Approximate values: calculated results with some random noise added.

Note on ruthenium hopping between interstitial positions in La2O3 (P-3m1, hexagonal, q=+2) (remark: If the spin changes on the way, to 2 unpaired electrons, the barrier in r2SCAN could be as low as 2.71 eV; If the spin changes on the way, to 2 unpaired electrons, the barrier in HSE06 could be as low as 2.69 eV): upper bound on the migration barrier (in all three dimensions) with approximate r2SCAN is 4.2 eV.
Property: hole barrier from the lower sheet into the upper; system: BiClTe on phosphorene (remark: this method failed a lab check: barrier for holes); approximate r²SCAN+rVV10 with HSE06 band edges value: about 0.42 eV.
The approximate r²SCAN+rVV10 with HSE06 band edges result for the hole barrier from the lower sheet into the upper of monolayer HfS2 stacked on monolayer BiClTe (remark: this method failed a lab check: barrier for holes) is about 1.11 eV.
For the upper bound on the migration barrier (within the (0 1 0) plane) of hydrogen hopping between interstitial positions in HfO2 (Pca21, polar orthorhombic, q=+1), approximate r2SCAN yields 0.72 eV.
Our approximate HSE06 estimate of the migration barrier (in all three dimensions) for Ag migration by the interstitial mechanism in C (Fd-3m, diamond-cubic, charge +1) is about 4.08 eV.
The predicted transition level above valence band (-3/-4) for substitutional calcium on the aluminum site complexed with an aluminum vacancy in 2H-AlN (remark: Ca_Al–v_Al(-4) may not be converged; Ca_Al–v_Al can rearrange into a lower defect), using approximate HSE06, is about 3.27 eV.
Modelling Te in place of Si at the interface of GaP on Si(001) (1.69×10¹⁴ per cm²) with approximate r2SCAN, one finds that the segregation energy (from the interior of Si) is -0.22 eV.
The approximate HSE06 binding energy (positive if they attract) (between neutral defects) for Te on Si's site next to interstitial Cl in diamond cubic Si (Fd-3m) is 0.26 eV.
The value we adopt for the approximate HSE06 binding energy (positive if they attract) (between neutral defects) of substitutional aluminum on the silicon site complexed with nitrogen on the oxygen site in sinoite (Si2N2O) is 0.34 eV.
For substitutional germanium on the aluminum site complexed with substitutional scandium on the aluminum site in w-AlN, the lowest energy found relative to the nearest pair (charge +1, 4.37 Å apart) at the approximate r2SCAN level of theory is 0.0 eV.
What does approximate r2SCAN give for the migration barrier (along [0 0 1]) of copper hopping between interstitial positions in Si2N2O (Cmc21, orthorhombic, q=+1)? 0.05 eV.
